However they are worded, all statements below give machine-learned estimates of the named method's results, not calculations or measurements. Some random noise has been added.

For a complex of substitutional Cl on the Sb site and Mg occupying one Ga site at nearest-neighbour separation in GaSb (F-43m), ML-predicted HSE06 gives the association energy (energy released on pairing, with all species neutral) as 2.1 eV.
The ML-predicted HSE06 value of the binding energy (drop in energy from two distant neutral defects to one neutral pair) for Zr at an interstitial site next to vanadium at an interstitial site in HfO2 (Pca21) is 0.7 eV.
Estimated neutral complex binding energy for GaSb (F-43m) containing a vacancy on the Ga sublattice and Co on the Ga sublattice as nearest neighbours (ML-predicted HSE06): 0.3 eV.
The ML-predicted HSE06 prediction for the defect-pair binding energy of a complex of substitutional Mn on the Y site and a vacant O site at nearest-neighbour separation in Y2O3 (remark: all defects neutral) is 1.81 eV.
According to ML-predicted HSE06, the pair dissociation energy (energy needed to split the neutral pair into isolated neutral defects) for the nearest-neighbour pair of the O_i defect and substitutional Bi on the Mg site in MgO (Fm-3m) equals 4.74 eV.
